Surrogate-model predictions

formula	functional	remark	work of separation [J/m²]
Pm-3m TiRe(110) on top of R-3m RbPrSe2(10-14)	surrogate r2SCAN+rVV10	this method failed a lab check: work of separation	1.65
P63/mcm Y5Ge3(0001) on P4/mmm NbIr(101)	surrogate r2SCAN+rVV10	-	2.8
P6_3/mmc Tm(0001) on top of Pnma PtGe(001)	surrogate r2SCAN+rVV10	-	3.86
Fm-3m LaTe(100) on top of P6_3/mmc Ru2B3(10-12)	surrogate r2SCAN+rVV10	-	2.53
Pd(111) on AlN(11−20) (wurtzite type)	surrogate r2SCAN+rVV10	this method failed its lab check	2.35
P6/mmm HfB2(10-11) on top of R-3m KErTe2(11-20)	surrogate r2SCAN+rVV10	this method failed a lab check: work of separation	1.14
P6_3/mmc TaS2(0001) on top of I-4 Cu2ZnGeTe4(100)	surrogate r2SCAN+rVV10	this method failed a lab check: work of separation	0.2
Fm-3m TiN(100) on Pnma Nb2C(100)	surrogate r2SCAN+rVV10	-	3.02
Fm-3m ScS(100) on top of Fd-3m Bi2Ir2O7(100)	surrogate r2SCAN+rVV10	-	2.72
C2/c SnNb2O6(100) on top of R-3 La4Ti3O12(01-12)	surrogate r2SCAN+rVV10	-	0.81
Pm-3n Nb3Au(111) on Fm-3m Co(111)	surrogate r2SCAN+rVV10	-	4.03
I-42m Zr3GeO8(001) on top of F-43m BN(100)	surrogate r2SCAN+rVV10	-	4.39
P-31c Ti6O(0001) on R-3 BaSnF6(11-20)	surrogate r2SCAN+rVV10	this method failed a lab check: work of separation	3.36
P4132 Ta3Al2C(100) on C2/m Nb2Se(001)	surrogate r2SCAN+rVV10	-	2.38
Fm-3m TiC(100) on top of Fm-3m Na2Se(110)	surrogate r2SCAN+rVV10	this method failed a lab check: work of separation	0.45
Fm-3m YB12(110) on F-43m CuI(110)	surrogate r2SCAN+rVV10	this method failed a lab check: work of separation	1.3